Estimates, from a fitted model

ML-estimated lattice constant a [Å]:
cubic Mn2MoSi (F-43m, #216), 5.888
hexagonal ErIr6Sn6 (P6/mmm, #191), 6.60
hexagonal LuSc(EuO3)2 (P6_3cm, #185), 8.46
Ag6GeSb (Fm-3m), 7.33
tetragonal ZrGe2Pt (P4/nmm, #129), 4.064
hexagonal ZrB1.9Al0.1 (P6/mmm, #191), 3.222
Ho3LaWO9 (P63), 8.84
hexagonal LaRh0.1Cr0.9Ge3 (P6_3/mmc, #194), 6.73
tetragonal SeI2 (I4/mmm, #139), 7.42
SrSm2Ga9Ge2 (P4/nmm), 5.612
hexagonal Sc0.91Nb0.09Fe2 (P6_3/mmc, #194), 5.703
rhombohedral H5MgC4SO3F3 (R-3, #148), 9.59
Ti3N4 (I-43d), 6.78
rhombohedral Gd7AgI12 (R-3, #148), 10.83
tetragonal La3Ga2B2N3 (I4/mmm, #139), 4.022
cubic TmCdCo4 (F-43m, #216), 6.83
tetragonal CaFe2As1.81P0.19 (I4/mmm, #139), 3.880
tetragonal Cu(NiSe)2 (I4/mmm, #139), 3.830
tetragonal BrErO4Y2 (P4/mmm, #123), 4.547
BaBiO2F (P4/nmm), 4.758
cubic Nd4AuCd (F-43m, #216), 11.58
TaBiCuNb (Pm-3n), 5.375
hexagonal Ti2B0.05Al0.95C (P6_3/mmc, #194), 3.053
tetragonal CaCo2As2O8 (I4_1cd, #110), 8.13
tetragonal Y2Ni1.862Rh0.038Mg (P4/mbm, #127), 7.60
cubic CsVSeO6 (Fd-3m, #227), 10.12
cubic Gd3Sb5O11.25Se0.75 (I-43m, #217), 10.69
Sr8Bi4H2O (I4/mmm), 4.910
cubic V1.73Fe0.27 (Pm-3m, #221), 3.532
trigonal CaBeO2 (P3_221, #154), 5.967
Pt17Ge15 (Pm-3m), 4.247
cubic Y4IrH (F-43m, #216), 12.01